# A fitted model's guesses for real and hypothetical materials (not simulated directly)

We ran ML-r2SCAN+rVV10 on amorphous Sn35Al34Se21Si10 oxide (remark: a learned potential made the glass) and found that its ρ is 4.66 g/cm³.
We ran ML-r2SCAN+rVV10 on a-Bi₀.₅₉In₀.₃₄Ge₀.₀₇O₁.₅₃₅ (remark: a learned potential made the glass) and found that its ρ is 7.68 g/cm³.
We ran ML-r²SCAN on W₀.₄₂Ta₀.₂₃B₀.₃₅ metallic glass (remark: a learned potential made the glass) and found that its ρ is 15.62 g/cm³.
When a-Hf₀.₆Al₀.₂₁Si₀.₁₁Zr₀.₀₈O₁.₈₉₅ is calculated with ML-r2SCAN+rVV10 (remark: a learned potential made the glass), the ρ is 7.32 g/cm³.
When amorphous Mg59N41 oxide is calculated with ML-r2SCAN+rVV10 (remark: a learned potential made the glass), the ρ is 3.34 g/cm³.
We ran ML-r2SCAN+rVV10 on a-Ge₀.₃₁Se₀.₃₆S₀.₃₃ (remark: a learned potential made the glass) and found that its ρ is 3.42 g/cm³.
We ran ML-r2SCAN+rVV10 on amorphous phosphorus gallium oxynitride (Ga/(P+Ga) = 0.18, N/(N+O) = 0.5) (remark: a learned potential made the glass) and found that its ρ is 3.16 g/cm³.
When amorphous silicon zirconium aluminum oxynitride (Zr/(Si+Zr+Al) = 0.13, Al/(Si+Zr+Al) = 0.04, N/(N+O) = 0.85) is calculated with ML-r2SCAN+rVV10 (remark: a learned potential made the glass), the ρ is 3.38 g/cm³.
When a-Ba₀.₅₈Zr₀.₂₇Ta₀.₁₅O₁.₄₉₅ is calculated with ML-r2SCAN+rVV10 (remark: a learned potential made the glass), the ρ is 5.72 g/cm³.
We ran ML-r2SCAN+rVV10 on a-Y₀.₇₁Ta₀.₂Nb₀.₀₆La₀.₀₃O₁.₇₆ (remark: a learned potential made the glass) and found that its ρ is 5.98 g/cm³.
We ran ML-r²SCAN on Au₀.₇₄Fe₀.₁₃B₀.₁₃ metallic glass (remark: a learned potential made the glass) and found that its ρ is 13.99 g/cm³.
We ran ML-r2SCAN+rVV10 on amorphous zirconium aluminum hafnium yttrium oxynitride (Al/(Zr+Al+Hf+Y) = 0.28, Hf/(Zr+Al+Hf+Y) = 0.1, Y/(Zr+Al+Hf+Y) = 0.07, N/(N+O) = 0.12) (remark: a learned potential made the glass) and found that its ρ is 5.44 g/cm³.